# A fitted model's guesses for real and hypothetical materials

Calculations on hexagonal AlIn5S9 [P63cm] with ML-r2SCAN+rVV10 yield a predicted minimum direct energy gap of 1.54 eV.
Calculations on C4O8N8Cl4 [C2] with ML-HSE06 yield a predicted minimum direct energy gap of 3.31 eV.
With ML-HSE06, we obtain for triclinic TiGa2Cs3Te6 [P1] a predicted minimum direct energy gap of 2.02 eV.
Calculations on SrCeO2I [Cmc21] with ML-r2SCAN+U yield a predicted minimum direct energy gap of 1.23 eV.
With ML-HSE06, we obtain for orthorhombic AlCo2YSr2O7 [Ima2] a predicted minimum direct energy gap of 3.24 eV.
Calculations on Sr5N2Se2 [C2/m] with ML-r2SCAN+rVV10 yield a predicted minimum direct energy gap of 1.17 eV.
With ML-r2SCAN+rVV10, we obtain for triclinic C32H30S2 [P-1] a predicted minimum direct energy gap of 1.99 eV.
Calculations on trigonal PbLi2I6 [P-31m] with ML-HSE06 yield a predicted minimum direct energy gap of 1.01 eV.
Calculations on orthorhombic CHgKN2 [P212121] with ML-r2SCAN+rVV10 yield a predicted minimum direct energy gap of 2.39 eV.
Calculations on SrScGa [P4/nmm] with ML-HSE06 yield a predicted minimum direct energy gap of 0.55 eV.
Calculations on trigonal CdB3N3F2 [P-3] with ML-HSE06 yield a predicted minimum direct energy gap of 5.19 eV.
Calculations on CoTiNbO6 [P-421m] with ML-HSE06 yield a predicted minimum direct energy gap of 2.92 eV.
With ML-r2SCAN+rVV10, we obtain for triclinic ReMo5TbSe2S6 [P1] (remark: 4f levels left out) a predicted minimum direct energy gap of 1.23 eV.
With ML-r2SCAN+rVV10, we obtain for monoclinic VRaTlS4 [P21/m] a predicted minimum direct energy gap of 1.88 eV.
Calculations on orthorhombic Ti8Li2Ra2Cs16O27 [Pma2] with ML-HSE06 yield a predicted minimum direct energy gap of 4.81 eV.
With ML-HSE06, we obtain for Cr2VBr4Cl2 [P1] a predicted minimum direct energy gap of 2.38 eV.